Machine-learning estimates, not calculations

## monoclinic HfO2, Sr in place of one Hf atom paired with interstitial Fe
ML-HSE06 results
remark: shallow levels aren't counted
transition level below conduction band (+2/+1): 4.51 eV